Calculated results with some random noise added

HfO2 (Pca21), C on O's site next to C on O's site
functional: approximate HSE06
remark: a level of C_O–C_O may be missing
binding energy (attraction positive) for C_O(0) + C_O(+1) → C_O–C_O(+1): 5.5 eV